Machine-learning estimates, not calculations

| crystal | theory | remark | result |
|---|---|---|---|
| P-3m1 AgScSe2(0001) on P41212 TeO2(110) | ML-estimated r2SCAN+rVV10 | - | work of interfacial separation 0.6 J/m^2 |
| Pd2Si (11-21) grown on Zr (10-11) | ML-estimated r2SCAN+rVV10 | - | work of interfacial separation 3.8 J/m^2 |
| Hf5Si3 (10-11) grown on Li2S (110) | ML-estimated r2SCAN+rVV10 | this method failed a lab check: work of separation | work of interfacial separation 1.2 J/m^2 |
| Y5Ge3 (0001) grown on V2GaC (0001) | ML-estimated r2SCAN+rVV10 | - | work of interfacial separation 3.3 J/m^2 |
| YH2 (110) grown on NbB2 (0001) | ML-estimated r2SCAN+rVV10 | - | work of interfacial separation 2.4 J/m^2 |
| P6/mmm BaAg5(10-10) on P42/mnm SnO2(101) | ML-estimated r2SCAN+rVV10 | this method failed a lab check: work of separation | work of interfacial separation 2.1 J/m^2 |
| Fm-3m Au(111) on Pm-3m HoMg(100) | ML-estimated r2SCAN+rVV10 | - | work of interfacial separation 3.3 J/m^2 |
| P63/mmc Tl(10-10) on Pnma IrSi(011) | ML-estimated r2SCAN+rVV10 | - | work of interfacial separation 1.7 J/m^2 |
| Pnma LaLuO3(100) on Ibam SiS2(110) | ML-estimated r2SCAN+rVV10 | - | work of interfacial separation 0.3 J/m^2 |
| Au (110) grown on YbPd (110) | ML-estimated r2SCAN+rVV10 | - | work of interfacial separation 2.8 J/m^2 |
| P21/m Nb2Se3(10-1) on R-3c Cr2O3(01-12) | ML-estimated r2SCAN+rVV10 | this method failed a lab check: work of separation | work of interfacial separation 0.8 J/m^2 |
| CdUO4 (010) grown on AgYTe2 (001) | ML-estimated r2SCAN+rVV10 | - | work of interfacial separation 0.8 J/m^2 |
| Au (100) grown on SnWO4 (010) | ML-estimated r2SCAN+rVV10 | this method failed a lab check: work of separation | work of interfacial separation 0.9 J/m^2 |
| interface between Zr (0001) and MoSi2 (001) | ML-estimated r2SCAN+rVV10 | this method has passed no lab check, and failed one on pairs that react | work of separation (WoS) 4.2 J/m^2 |
| TmTl (111) grown on Cr3C (010) | ML-estimated r2SCAN+rVV10 | - | work of interfacial separation 3.5 J/m^2 |
| BaAg2 (011) grown on NdSe (100) | ML-estimated r2SCAN+rVV10 | - | work of interfacial separation 0.7 J/m^2 |